Every entry in this file is a machine-learned estimate of what the listed functional would return, not a calculated or measured result. Some random noise has been added.

Checked the estimated HSE06 pair binding strength (energy by which the neutral pair lies below its separate neutral constituents) for H at an interstitial site in the first coordination shell of one S atom in place of a host O atom in α-Al2O3 and got 0.3 eV.
Going by estimated r2SCAN, the segregation energy per atom (most stable interface position minus a position inside the semiconductor) for one Sc atom in an interstitial position where HfGe meets Si(111) (remark: an idealized interface) should be about -1.43 eV.
For RuAl(110) on MnP-type NiGe(011) with 5.6e14 atoms/cm² of N between them (remark: not checked against measurements), the relaxed separation work expected from estimated r2SCAN is 1.5 J/m2.
Next is the Cu interstitial where RhGe meets Si(001) (remark: an idealized interface), where estimated r2SCAN puts the interface segregation energy at about -1.3 eV.
Based on estimated r2SCAN, the segregation energy for the C interstitial at the interface of Si(001) with an overlayer of LaB6 (remark: an idealized interface) is estimated at -2.7 eV.
Our estimated HSE06 estimate of the association energy (energy released on pairing, with all species neutral) for the 1NN complex of the S_Mo substitutional defect with an added Au atom on top of the layer in monolayer MoTe2 is 1.9 eV.
Property: dopant segregation energy (positive if the dopant prefers the semiconductor interior to every interface site); system: an interface between TaNi2Ga (relaxed from COD 1522471) and Ge(001) containing substitutional S (remark: an idealized interface); estimated r2SCAN value: -1.8 eV.
System: the Pd(111)/SiO2(101) (α-cristobalite structure) stack with 2.4 atoms of N per square nanometre between the layers (remark: not checked against measurements); functional: estimated r2SCAN; relaxed film-substrate work of separation: 0.2 J/m2.
Turning to a vacancy whose nearest neighbours include one P and three Sb in Si, the estimated HSE06 total neutral-cluster binding energy amounts to 6.3 eV.
For the Ti(0001)-on-ScN(001) (rock salt structure) interface carrying 4.0e14 atoms/cm² of F (remark: this method failed its lab check), the estimated r2SCAN+rVV10 relaxed work of adhesion is about 2.2 J/m2.
Within the estimated HSE06 approximation, the neutral complex binding energy for the Re_Ge substitutional defect directly beside an extra H atom between lattice sites in SiGe takes the value 2.47 eV.
